Predictions of a model fitted to DFT for real and hypothetical materials (not first-principles results).

We ran ML-r²SCAN on the (112) face of Ti12SnAs3 (Pmmm) and found that its surface energy σ is 1.8 J/m^2.

When an AlxGa1−xSb (x = 0.4375)/In0.25Al0.75As0.1875Sb0.8125 heterostructure on GaSb(001) is calculated with ML-HSE06 + spin-orbit coupling (remark: this method failed a lab check), the conduction band discontinuity ΔE_c (positive if higher in the second layer) is 0.1 eV.

We ran ML-RPBE on the (011) surface of VAu3Si4 (Pm) and found that its energy of adsorption of CO (GGA-RPBE) is -0.7 eV.

When β-ammonium carbamate (NH4CH2O2N) is calculated with ML-HSE, the high-frequency dielectric constant is 2.3.

When the (100) face of Pd4Au (I4/m) is calculated with ML-r²SCAN, the surface energy σ is 1.7 J/m^2.

We ran ML-r2SCAN+rVV10 on C12H16CoN2O6 (C2/c) and found that its electron band mass is 13 m₀.

We ran ML-HSE on the Pr_Ca defect in post-titanite CaGe2O5 (remark: further charges may be stable; 4f levels left out) and found that its trap level E_t − E_v (+1/0) is 4.9 eV.

When a hexagonal Re(10-10) contact to orthorhombic AlGaN2(010) [wurtzite (10-10)], coincidence cell 3 is calculated with ML-r2SCAN+rVV10 with HSE06 band edges (remark: this method failed a lab check), the n-type barrier height is 2.0 eV.

When R-3m BaSiF6(11-20) on Fd-3m Si(111) is calculated with ML-r2SCAN+rVV10 with HSE06 band edges, the valence band discontinuity ΔE_v (positive if higher in the film) is -6.2 eV.

When Fm-3m KCl(100) on P4/nmm BaHBr(001), fit 2 is calculated with ML-r2SCAN+rVV10 with HSE06 band edges, the valence band discontinuity ΔE_v (positive if higher in the film) is -1.7 eV.

We ran ML-r2SCAN+rVV10 on C18F34B2GeN2 (P-1) and found that its electron band mass is 8 m₀.

When Ca2La3Al9Co4Sn5 (Cmcm) is calculated with ML-r²SCAN, the plasma energy ħω_p is 2.0 eV.

When orthorhombic Sr3Sn2O7(100)/monoclinic TiS3(001), coincidence cell 3 is calculated with ML-r2SCAN+rVV10 (remark: this method failed a lab check), the separation work is 0.4 J/m^2.

When amorphous Si55B21Al15Zr9 oxide is calculated with ML-r2SCAN+rVV10 (remark: a learned potential made the glass), the formation energy is -3.0 eV atom⁻¹.

We ran ML-r²SCAN on Si0.81La0.14Ti0.05Ox glass (remark: a learned potential made the glass) and found that its formation energy is -3.0 eV atom⁻¹.

When WSi2(110)/1L SnSe is calculated with ML-r2SCAN+rVV10 with HSE06 band edges (remark: this method failed a lab check), the n-type barrier height is 0.6 eV.

When the (041) face of NaCoLa2 (Cmcm) is calculated with ML-r²SCAN, the vacuum work function is 2.6 eV.

When ZnTe2RbO6 (C2/c) is calculated with ML-r2SCAN+U, the hole eff. mass is 7 m₀.

We ran ML-r2SCAN+rVV10 on P63/mmc Mg(0001) on I4/mcm Zr2Si(211), fit 4 (remark: this method failed a lab check) and found that its separation work is 2.0 J/m^2.

When Cs2RbWF6 (Fm-3m) is calculated with ML-r2SCAN+U and HSE06, the low-frequency dielectric constant is 7.

When C2/m Ta2Te3(20-1) on F-43m SiC(100), fit 2 is calculated with ML-r2SCAN+rVV10 (remark: this method failed a lab check), the separation work is 1.3 J/m^2.

When Si0.51Te0.3S0.19 glass is calculated with ML-r2SCAN+rVV10 (remark: a learned potential made the glass), the formation energy is -0.1 eV atom⁻¹.

When KON3 (P1) is calculated with ML-HSE, the low-frequency dielectric constant is 4.6.

We ran ML-r2SCAN+rVV10 on rhombohedral AlF3(11-20)/monoclinic YNbO4(010) (remark: this method failed a lab check) and found that its separation work is 1.3 J/m^2.